Calculated results with some random noise added

One B atom in place of a host Si atom next to B at a site normally held by Si in 4H-SiC (space group P63mc) was studied in approximate HSE06, where its (-1/-2) level measured from the valence band maximum equals 0.84 eV.

Substitutional N on the O sublattice next to a vacancy on the O site in bixbyite In2O3 (space group Ia-3) was studied in approximate HSE06 (remark: the host may rearrange around N_O–v_O(+4)), where its ε(+4/+1) referenced to the valence band edge equals 1.21 eV.